Learned estimates of DFT results for known or invented materials (not first-principles results):

ML-r²SCAN with hybrid band edges run on Si3Ge with an a-Ho2Si2O7 overlayer (remark: a learned potential made the glass; this method failed a lab check; 4f levels left out) finished: conduction-band edge of Ho2Si2O7 above that of Si3Ge = 2.5 eV
ML-DFT (r2SCAN) run on CaIr2GaSi(001) slab [P4/nmm, No. 129] finished: surface energy per unit area = 1.5 J/m²
ML-DFT (r2SCAN) run on LaAlS3 [Pna21, No. 33] finished: hole effective mass = 2.5 m_0
ML-r²SCAN with HSE06 band edges run on TaB2 on a 6H-SiC(000-1) substrate (remark: this method failed a lab check) finished: Ec − EF at the interface = 0.2 eV
ML-RPBE run on As2Se2S [R-3m], (0001) surface finished: DFT-RPBE OH adsorption energy = 1.5 eV
an ML model of the study of a defect (r²SCAN, against HSE06's band edges) run on Y2HfBe7Al2O15 [Fm-3m, No. 225], antisite Hf on the Be sublattice (Hf_Be) (remark: further charges may be stable) finished: defect formation energy at mid-gap under the most favorable growth conditions = 0.2 eV
ML-HSE06 + spin-orbit coupling run on Al0.8125Ga0.1875P/In0.0625Al0.9375As0.5625P0.4375 heterojunction on a (001) GaAs0.9375Sb0.0625 substrate (remark: this method failed a lab check) finished: valence-band edge of Al0.8125Ga0.1875P above that of In0.0625Al0.9375As0.5625P0.4375 = -0.1 eV
ML-r²SCAN+rVV10 run on C12H12N2O7 [P21212, No. 18] finished: conduction-band effective mass = 8 m_0
an ML model of a dielectric-dependent hybrid + spin-orbit coupling run on K0.5Ag0.5TaO3/PbTiO3 heterojunction on a (001) NdGaO3 substrate (remark: this method failed a lab check) finished: conduction-band edge of PbTiO3 above that of K0.5Ag0.5TaO3 = -0.2 eV
ML-r²SCAN+rVV10 with HSE06 band edges run on LaPt2(110) [Fd-3m]/Ba3MgNb2O9(10-12) [P-3m1] interface, fit 2 (remark: this method failed a lab check) finished: Ec − EF at the interface = 0.3 eV
ML-r²SCAN+rVV10 run on Na8TiH3Pb2O6 [P21/c, No. 14] finished: predicted E_gap = 1.0 eV
ML-r²SCAN on a learned potential's paths run on Li4GaRhO6 [C2], O migration by the vacancy mechanism, path: the easiest finished: migration barrier = 1.1 eV
an ML model of a dielectric-dependent hybrid + spin-orbit coupling run on NaTaO3/YAlO3 heterojunction on a (001) PbSnO3 substrate (remark: this method failed a lab check) finished: valence-band edge of NaTaO3 above that of YAlO3 = 0.2 eV
ML-r²SCAN+rVV10 run on Ca(100) [Fm-3m] on top of Ag2BaSnS4(100) [I222] (remark: this method failed a lab check) finished: work per unit area to separate the interface into two free surfaces = 2.2 J/m²
ML-r²SCAN+U run on YbSiO3 [Pnma] finished: bare plasma frequency ωpl = 0.9 eV
ML-r²SCAN with hybrid band edges run on amorphous BGaO3 on GaAs (remark: a learned potential made the glass; this method failed a lab check) finished: conduction-band edge of BGaO3 above that of GaAs = 1.4 eV